Estimates for ideal, clean interfaces

Within ML-r²SCAN+rVV10, Nb2AlC(0001)/LuIr2(111) is found to have a work of separation per unit area of 5.91 J m⁻².